# Predictions of a model fitted to DFT for possibly hypothetical materials

Rh2MoSn (I4/mmm) was studied in ML-DFT (r2SCAN), where its plasma frequency equals 4.1 eV.
non-crystalline Co77Ni15Te8 (at.%) was studied in ML-DFT (r2SCAN) (remark: a learned potential made the glass), where its formation energy equals 0.1 eV/atom.
Within ML-hybrid DFT (HSE06), La3CuNiPt7 (P3) is found to have an estimated band gap of 0.0 eV.
β-Al1.5In0.25Ga0.25O3/β-Al1.25Ga0.75O3 on β-In0.5Ga1.5O3(010) was studied in an ML model of a dielectric-dependent hybrid + spin-orbit coupling (remark: this method failed a lab check), where its hole barrier from the first layer into the second equals -0.1 eV.